Machine-learning estimates, not calculations

When Pm-3m NbRh3(110) on Pm-3m PbTiO3(100) is calculated with ML-predicted r2SCAN+rVV10 (remark: this method failed a lab check: work of separation), the work per unit area to separate the interface into two free surfaces is 2.51 J/m2. We ran ML-predicted r2SCAN+rVV10 on Co₂Si(101) (Pnma) deposited on BaSe₃(100) (P4̄2₁m) (remark: this method failed a lab check: work of separation) and found that its work per unit area to separate the interface into two free surfaces is 2.25 J/m2. When the interface between Al(111) and ZnWO₄(010) (wolframite structure) is calculated with ML-predicted r2SCAN+rVV10 (remark: this method failed a lab check: a work of adhesion's change between two substrates), the reversible work per unit area to separate the interface into two free surfaces is 0.91 J/m2. When SrAgP(101̄4) (P6₃/mmc) deposited on Na₃OCl(100) (Pm3̄m) is calculated with ML-predicted r2SCAN+rVV10, the work per unit area to separate the interface into two free surfaces is 0.95 J/m2.